compound & symmetry & case & method & remark & result \\
\hline
Pnma BeAl2O4(100) on F-43m CdS(110) & - & - & ML-r²SCAN+rVV10 with HSE06 band edges & - & valence band offset ΔE$_v$ (positive if lower in CdS) -1.30 eV \\
Sr$_9$Sb$_3$AsN$_2$ & No. 141 & - & ML-r²SCAN & - & high-frequency relative permittivity 8.1 \\
RaSrMgSe$_3$ & No. 62 & at 300 kelvin & ML-r²SCAN+rVV10 & - & lattice thermal conductivity without isotope scattering 1.39 W/m-K \\
Pt$_2$Ge/SiGe(001) & - & - & ML-r²SCAN & - & interface energy E$_{int}$ -0.21 J/m^2 \\
Sc$_2$Rh & No. 227 & (331)-oriented surface & ML-r²SCAN & - & specific surface energy 1.50 J/m^2 \\
Cs3BAsP & Cc & - & ML-r²SCAN+rVV10 & - & static ε$_r$ 8.6 \\
tetragonal NbAs(101)/rhombohedral Bi$_2$Te$_3$(0001) stack & - & - & ML-r²SCAN+rVV10 with HSE06 band edges & this method failed a lab check & n-SBH -0.61 eV \\
Sn$_4$Fe$_3$ & No. 191 & - & ML-r²SCAN & - & modulus of elasticity in shear 43.8 GPa \\
IrCu$_7$ & No. 225 & - & ML-r²SCAN & - & predicted electronic band gap 0.00 eV \\
Ba3Sr2CaTe6 & C2/m & - & ML-HSE & - & high-frequency relative permittivity 5.39 \\
amorphous SiO$_2$/HfO$_2$ stack with an oxide layer whose cations are 75% silicon and 25% molybdenum & - & - & ML-r²SCAN & a learned potential made the glass; this method failed a lab check; the HfO2 is largely crystalline & change in threshold voltage -0.151 V \\
Ca$_3$MgAl & No. 63 & (041)-oriented surface & ML-r²SCAN & - & vacuum work function 2.90 eV \\
non-crystalline silicon strontium oxynitride (Sr/(Si+Sr) = 0.17, N/(N+O) = 0.94) & - & - & ML-r²SCAN+rVV10 & a learned potential made the glass & Young's modulus 181 GPa \\
B1 MgO(100) covered by cubic LiZn(100), coincidence cell 2 & - & - & ML-r²SCAN+rVV10 & this method failed a lab check & work per unit area to separate the interface into two free surfaces 0.65 J/m^2 \\
ScPt3Ge2 & P6/mmm & - & ML-r²SCAN & - & Drude plasma frequency 4.68 eV \\
Zr(O$_2$)(SO$_4$) & No. 62 & (001)-oriented surface, from the bulk band edges & ML-HSE & - & ionization potential (IP) 9.56 eV \\
HgGa$_4$As$_4$Se & No. 160 & nitrogen incorporated on the selenium sublattice (N$_{\mathrm{Se}}$) & ML-r²SCAN+rVV10 with HSE06 band edges & further charges may be stable & trap level E$_t$ − E$_v$ (0/−) 0.00 eV \\
V$_2$Rh$_2$InAs & No. 122 & - & ML-r²SCAN & without LO-TO splitting & maximum zone-center phonon frequency (no LO-TO splitting) 278 1/cm \\
Ta$_{12}$SiMo$_3$W$_5$ & No. 166 & - & ML-r²SCAN & - & modulus of elasticity in shear 95 GPa \\
SnAl$_4$C$_4$ & No. 87 & (110)-oriented surface & ML-RPBE & - & RPBE adsorption energy of O -0.25 eV \\
C16H11NOS & Cc & C vacancy & ML-r²SCAN with HSE06 band edges & further charges may be stable & trap level E$_t$ − E$_v$ (+/0) 0.05 eV \\
Zn$_2$Pt$_2$S$_6$ & No. 148 & (10-11)-oriented surface, from the bulk band edges & ML-r²SCAN+rVV10 & - & ionization potential (IP) 6.13 eV \\
ScNO$_3$ & No. 167 & (01-12)-oriented surface, from the bulk band edges & ML-r²SCAN+U & - & ionization potential (IP) 7.31 eV \\
ScCuAl & No. 74 & (001)-oriented surface & ML-r²SCAN & - & specific surface energy 1.70 J/m^2 \\